# Neural-network predictions for known or invented materials

Formula; Theory; Remark; ΔVth [V]
amorphous SiO2/HfO2 with an oxide layer of 50% Nb and 50% Sc, at 10.9×10¹⁴ cations/cm²; ML-r²SCAN; "a learned potential made the glass; this method failed a lab check; the HfO2 is largely crystalline"; -0.110
stack with a mixed oxide of vanadium (75%) and thorium (25%) between amorphous SiO2 and amorphous HfO2; ML-r²SCAN; "a learned potential made the glass; this method failed a lab check; the HfO2 is largely crystalline"; -0.238
amorphous SiO2/HfO2 with an oxide layer of 75% Sr and 25% In; ML-r²SCAN; "a learned potential made the glass; this method failed a lab check; the HfO2 is largely crystalline"; -0.985
amorphous SiO2/HfO2 with an oxide layer of Be; ML-r²SCAN; "a learned potential made the glass; this method failed a lab check; the HfO2 is largely crystalline"; 0.054
stack with a mixed oxide of gallium (75%) and lithium (25%) between amorphous SiO2 and amorphous HfO2; ML-r²SCAN; "a learned potential made the glass; this method failed a lab check; the HfO2 is largely crystalline"; -0.296
amorphous SiO2/HfO2 with an oxide layer of 75% Ce and 25% Y; ML-r²SCAN; "a learned potential made the glass; this method failed a lab check; the HfO2 is largely crystalline"; -0.459
stack with a mixed oxide of holmium (50%) and zirconium (50%) between amorphous SiO2 and amorphous HfO2; ML-r²SCAN; "a learned potential made the glass; this method failed a lab check; the HfO2 is largely crystalline"; -0.209
stack with a mixed oxide of aluminum (75%) and gallium (25%) between amorphous SiO2 and amorphous HfO2; ML-r²SCAN; "a learned potential made the glass; this method failed a lab check; the HfO2 is largely crystalline"; 0.195